Estimates, from a fitted model

Each compound, then its ML-estimated band gap [eV]
Rb<sub>6</sub>SI<sub>4</sub> | 3.42
LiZnPSe<sub>4</sub> | 2.42
Zn<sub>0.08</sub>Cd<sub>0.92</sub>Se | 1.77
Tl3Nb2AsSe11 | 1.18
strontium iron rhenium oxide (Sr<sub>2</sub>FeReO<sub>6</sub>) | 0.46
BaTi<sub>6</sub>S<sub>13</sub> | 0.50
Cd<sub>1.875</sub>Hg<sub>5.625</sub>As<sub>4</sub>Cl<sub>6</sub> | 1.96
LiSiO<sub>6</sub> | 5.23
InP2AlO8 | 5.31
Li2In2Sb2H16C4S7 | 2.85
F<sub>0.73</sub>H<sub>0.27</sub>I | 1.94
Ba2Mg5Zn3S2O8 | 3.96
KNdGeO<sub>4</sub> | 5.25
Ga<sub>1.88</sub>Fe<sub>0.12</sub>O<sub>3</sub> | 4.09
LiLaMg<sub>2</sub>S<sub>4</sub> | 3.46
SrCu<sub>2</sub>SiS<sub>5</sub> | 2.83
AgSnBS<sub>4</sub> (P2<sub>1</sub>/c) | 2.14
ZrCdS<sub>3</sub> | 2.05
CuCoTeF | 1.05
FeCoMo<sub>3</sub>O<sub>8</sub> | 1.08
Zn<sub>0.63</sub>Cd<sub>0.37</sub>Te | 1.96
Y<sub>3</sub>V<sub>2</sub>B<sub>3</sub>W<sub>2</sub>O<sub>18</sub> | 2.28
Mn<sub>6</sub>CrN<sub>2</sub>O<sub>12</sub> | 2.61
K4GeSb2PbSe8 | 1.50